ML-DFT-r2SCAN predicts that Ba₂RhAu (space group P2₁/m) has a longitudinal acoustic velocity of 2.64 km/s.